ML-DFT (r2SCAN) gives amorphous Si20.5Al19O42.3N18.1 (remark: a learned potential made the glass) a predicted bandgap with tail states of 3.56 eV. ML-hybrid DFT (HSE06) predicts that amorphous Ta25.6Sc5.6O61.2N7.6 (remark: a learned potential made the glass) has a predicted bandgap with tail states of 3.93 eV.